Machine-learning estimates, not calculations

TiRe (110)/Nb2B3 (010) | estimated r2SCAN+rVV10 | interfacial work of separation 4.6 J/m^2